Surrogate-model predictions

Calculations on Ba on B's site next to interstitial Be in h-BN (P63/mmc) with ML-estimated HSE06 yield a binding energy, neutral complex from neutral partners of 3.73 eV. Calculations on F on Si's site next to a vacancy of Si in silicon with estimated HSE06 yield a pair binding energy at total charge 0 of 3.3 eV. Calculations on a single Na atom replacing Si directly beside the Be-on-Si substitution in low quartz (SiO2) with estimated HSE06 yield a binding energy of the 0 complex of 3.4 eV. With estimated HSE06, we obtain for a complex of substitutional boron and substitutional vanadium in Ge (germanium) a binding energy (positive if they attract) (B_Ge(-1) + vanadium_Ge(+1) → B_Ge–vanadium_Ge(0)) of 0.3 eV.